Cs3MnF6 (I4/mmm), calculated at 300 K; ML-r2SCAN+U; lattice thermal conductivity without isotope scattering 0.76 W/(m·K)
Hf3Pb2C2 (C2/m); ML-r²SCAN; compression modulus 82 GPa
Ti2Cu2C3(01-17) (P-3m1); ML-r²SCAN; electron work function 4.48 eV
Hg13Cd2 (R-3m); ML-r²SCAN; formation enthalpy 0.01 eV atom⁻¹
Hf2Zn2In (P42/mnm); ML-r²SCAN; shear modulus 68 GPa
GdTl (P4/mmm), (111) surface; an ML model of the study of adsorption in HSE06+D4 (starting from r2SCAN's structures); ΔE_ads of H (HSE06-D4) -0.65 eV
Sb solute in Mo at 600 K; ML-r²SCAN; ΔG_seg at grain boundaries -1.13 eV
Fm-3m Cu(110) on Pnma SrSnO3(010); ML-r2SCAN+rVV10 with HSE06 band edges (remark: this method failed a lab check); barrier height Φ_Bn 0.72 eV